Estimated by a model fitted to DFT

Formula; Space group; Case; Method; Result
monoclinic HfO2; -; nearest-neighbour configuration of Li occupying one Hf site and the F interstitial; ML-HSE06; binding energy evaluated at the host's own trapped hole's level -0.39 eV
alpha-quartz SiO2; P3221; Na_i interstitial beside interstitial Be; estimated HSE06; binding energy of the pair in charge state +1 0.68 eV
beta-Ga2O3; C2/m; defect pair of a vanadium interstitial and antisite oxygen on the gallium sublattice; ML-DFT-HSE06; binding energy (positive if they attract) (Fermi level at the host's own trapped hole's level) -0.92 eV
alpha-Al2O3; R-3c; Cl_O-Sr_Al pair; surrogate HSE06; complex binding energy, Cl_O(+1) + Sr_Al(+1) → Cl_O–Sr_Al(+2) 0.62 eV
HfZrO4; Pc; interstitial N as a nearest neighbour of the Y_Zr substitutional defect, an ordered alloy; ML-predicted HSE06; charge-conserving binding energy for Y_Zr(-1) + N_i(+2) → Y_Zr–N_i(+1) 0.55 eV
4H-SiC; P63mc; vanadium (V, which isn't a vacancy) on Si's site next to interstitial Mn; estimated hybrid DFT (HSE06); Eb for Fermi level in the middle of the gap (> 0 is attractive) 1.36 eV
c-Si; -; 1NN complex of one F atom in place of a host Si atom with the Cr interstitial; ML-HSE06; charge-conserving binding energy for F_Si(-1) + Cr_i(0) → F_Si–Cr_i(-1) 2.03 eV
hexagonal GaN; -; nearest-neighbour pair of the Be_i defect and the Si-on-Ga substitution; surrogate HSE06; binding energy (positive if they attract) (between neutral defects) -0.2 eV
2H-MoS2; P63/mmc; single O interstitial directly beside the Ni-on-Mo substitution; surrogate HSE06; energy released by the reaction Ni_Mo(0) + O_i(0) → Ni_Mo–O_i(0) 0.27 eV